Rough figures, taken from calculations and perturbed at random.

With exchange and correlation described by approximate r2SCAN meta-GGA, the unrelaxed work of separation for the HfO₂–BeCo interface (remark: a learned potential made the glass) is about 2.82 J/m².
This section concerns the SiO₂–W₃V interface (remark: a learned potential made the glass), whose unrelaxed work of separation in approximate r2SCAN meta-GGA is 1.94 J/m².
Property: unrelaxed work of separation; system: the SiO₂–W₃Al interface (remark: a learned potential made the glass); approximate r2SCAN meta-GGA value: 0.8 J/m².
Modelling the HfO₂–crystalline Ti₃MoC₄ interface, with 2 interfacial O atoms per nm² (remark: a learned potential made the glass) with approximate r2SCAN meta-GGA, one finds that the unrelaxed work of separation is 3.27 J/m².
Method: approximate r2SCAN+rVV10; property: unrelaxed work of separation; structure: TaN(110)/MoSe₂ monolayer; value: about 1.69 J/m².
